ML-r²SCAN predicts that Ta6Co2BC4 (space group Immm) has a ρ(300 K) of 49 μΩ cm.

ML-r²SCAN predicts that LaAlBi (space group Amm2) has a predicted energy band gap of 0.00 eV.